1. monoclinic AlB2O6Y (#15): ML-DFT-HSE06 ε_inf 3.18
2. monoclinic AlMgN3Si (#9): ML-DFT-r2SCAN ε_elec from r2SCAN 4.15